amorphous SiO2/HfO2 with an oxide layer of Tm, at 10.9×10¹⁴ cations/cm² was studied in ML-DFT-r2SCAN (remark: a learned potential made the glass; this method failed a lab check; the HfO2 is largely crystalline), where its threshold voltage shift equals -0.244 V.
Within ML-DFT-r2SCAN, the a-SiO₂/a-HfO₂ interface with SrO_x interlayer (remark: a learned potential made the glass; this method failed a lab check; the HfO2 is largely crystalline) is found to have a threshold voltage shift of -1.148 V.